Machine-learning estimates, not calculations

| compound | functional | remark | work of interfacial separation [J/m^2] |
|---|---|---|---|
| P63/mmc CrSb(0001) on P41212 SiO2(001) | ML-estimated r2SCAN+rVV10 | this method failed a lab check: work of separation | 2.24 |
| P63/mmc Ti3AlC2(0001) on Pn-3m SiC2N4(111) | ML-estimated r2SCAN+rVV10 | this method failed a lab check: work of separation | 2.46 |
| SrN2O6(100)/BaWO4(112) interface | ML-estimated r2SCAN+rVV10 | - | 0.77 |
| Sc2O2S(0001)/HgCdO2(010) interface | ML-estimated r2SCAN+rVV10 | - | 0.8 |
| Tm2O2S(0001)/YNiBi(110) interface | ML-estimated r2SCAN+rVV10 | - | 1.42 |
| Pm-3m CoAl(110) on Pm-3m HfIr3(111) | ML-estimated r2SCAN+rVV10 | - | 4.75 |
| Pnma SrRuO3(010) on P-4m2 AlGaAs2(112) [zincblende (110)] | ML-estimated r2SCAN+rVV10 | this method failed a lab check: work of separation | 1.38 |
| Pnma Pd3B(001) on I-42d CuGaS2(110) | ML-estimated r2SCAN+rVV10 | this method failed a lab check: work of separation | 1.52 |
| Pm-3m LaSn3(100) on Fm-3m TiN(100) | ML-estimated r2SCAN+rVV10 | - | 1.15 |
| Im-3m Mo(100) on P4/mmm NbRu(110) | ML-estimated r2SCAN+rVV10 | - | 5.23 |
| Cr3C(011)/Ru(10-10) interface | ML-estimated r2SCAN+rVV10 | - | 6.12 |
| Ni3Sn4(001)/PbTe(110) interface | ML-estimated r2SCAN+rVV10 | this method failed a lab check: work of separation | 0.9 |